Learned estimates of DFT results for known or invented materials:

## gallium-silicon-antimony-sulfur glass (21 at.% Ga, 15 at.% Si, 12 at.% Sb and 52 at.% S)
ML-r²SCAN+D3 results
remark: a learned potential made the glass
predicted gap without tail states: 1.86 eV

## Al-La-Si-O glass (cation ratio Al:La:Si = 60:31:9)
ML-r²SCAN results
remark: a learned potential made the glass
predicted gap with tail states: 4.20 eV

## Al19.9Si16.3Ti3.6O40.9N19.2 glass
ML-HSE06 results
remark: a learned potential made the glass
predicted gap with tail states: 3.33 eV

## Si-Sr-Ti-O glass (cation ratio Si:Sr:Ti = 59:35:6)
ML-HSE06 results
remark: a learned potential made the glass
predicted gap with tail states: 4.77 eV

## Al41.4O51.6N7 glass
ML-HSE06 results
remark: a learned potential made the glass
predicted gap with tail states: 4.34 eV

## tin-antimony-tellurium glass (35 at.% Sn, 6 at.% Sb and 59 at.% Te)
ML-HSE06 results
remark: a learned potential made the glass
predicted gap without tail states: 1.23 eV

## amorphous As56Ga11Te21Se12
ML-r²SCAN+D3 results
remark: a learned potential made the glass
predicted gap without tail states: 1.23 eV

## amorphous Si50Al29Y21 oxide
ML-HSE06 results
remark: a learned potential made the glass
predicted gap with tail states: 5.74 eV

## amorphous As89Y11 oxide
ML-r²SCAN results
remark: a learned potential made the glass
predicted gap with tail states: 3.32 eV

## amorphous La65Si35 oxynitride with 28% N
ML-r²SCAN results
remark: a learned potential made the glass
predicted gap with tail states: 3.02 eV

## gallium-germanium-tellurium-sulfur glass (25 at.% Ga, 5 at.% Ge, 49 at.% Te and 21 at.% S)
ML-HSE06 results
remark: a learned potential made the glass
predicted gap without tail states: 1.54 eV

## Si23.4La11.2Sc2.6O53.4N9.4 glass
ML-r²SCAN results
remark: a learned potential made the glass
predicted gap with tail states: 3.65 eV

## Y20.2Si20.2O37.6N22.1 glass
ML-r²SCAN results
remark: a learned potential made the glass
predicted gap with tail states: 3.41 eV

## amorphous Si93Sc7 oxynitride with 23% N
ML-HSE06 results
remark: a learned potential made the glass
predicted gap with tail states: 4.55 eV

## Al-Si-Y-O glass (cation ratio Al:Si:Y = 37:34:29)
ML-r²SCAN results
remark: a learned potential made the glass
predicted gap with tail states: 4.53 eV

## Al17.5Si16.3Sr9O36N21.2 glass
ML-r²SCAN results
remark: a learned potential made the glass
predicted gap with tail states: 3.15 eV